crystal & symmetry & system & theory & remark & result \\
\hline
SrSnO$_{3}$–Sr$_{0.5}$Ca$_{0.5}$Zr$_{0.5}$Hf$_{0.5}$O$_{3}$ heterointerface, (001) orientation, at the in-plane lattice constant of KNbO$_{3}$ & - & - & an ML model of a dielectric-dependent hybrid+SOC & this method failed a lab check & conduction-band offset (Sr$_{0.5}$Ca$_{0.5}$Zr$_{0.5}$Hf$_{0.5}$O$_{3}$ minus SrSnO$_{3}$) 1.97 eV \\
NbTi$_{2}$MgP$_{4}$O$_{16}$ & P3 & - & ML-HSE06 & - & predicted band-gap energy 1.75 eV \\
tetragonal CuAlTe$_{2}$(110)/tetragonal InGaAs$_{2}$(100) [zincblende (110)] junction & - & - & ML-r²SCAN+rVV10 & this method failed a lab check & work of separation W$_{sep}$ 1.28 J m-2 \\
Fe$_{4}$TlCs$_{3}$F$_{12}$ & C2/c & - & ML-r²SCAN and HSE06 & - & static dielectric constant ε$_{0}$ 10.7 \\
GaZnSiN$_{3}$ & P2$_{1}$ & temperature: 300 & ML-r2SCAN & - & direction-averaged phonon thermal conductivity of the isotopically pure crystal at room temperature from the Boltzmann transport equation with r2SCAN 67 W/mK \\
P$_{3}$O$_{2}$S$_{3}$(0 0 1) slab & I4/mmm & from the bulk band edges & ML-r²SCAN+rVV10 & - & valence band maximum below the vacuum level 5.84 eV \\
Zn$_{5}$Th$_{2}$Hf$_{3}$N$_{10}$ & Imm2 & neutral N vacancy, N-rich & ML-r2SCAN & - & energy of formation 2.45 eV \\
VKO$_{3}$(10-17) slab & R-3 & from the bulk band edges & ML-HSE06 & - & valence band maximum below the vacuum level 6.94 eV \\